formula, symmetry, functional, remark, maximum zone-center phonon frequency (no LO-TO splitting) [cm^-1]
KYP4O12, #4, ML-DFT-r2SCAN, without LO-TO splitting, 1323
BaAg(SO4)2, #2, ML-r²SCAN+U, without LO-TO splitting, 1189
MgSe, Ibam, ML-DFT-r2SCAN, without LO-TO splitting, 329
Na3Mg(BO3)2Cl, #1, ML-DFT-r2SCAN, without LO-TO splitting, 1481
FrEuO2, R-3m, ML-DFT-r2SCAN, without LO-TO splitting, 425
PbTiO3 (lead titanium oxide), #99, ML-DFT-r2SCAN, without LO-TO splitting, 736
AuTaO3 (gold tantalum oxide), #12, ML-DFT-r2SCAN, without LO-TO splitting, 898
Ba2ZnSe3, Pnma, ML-r²SCAN+rVV10, without LO-TO splitting, 216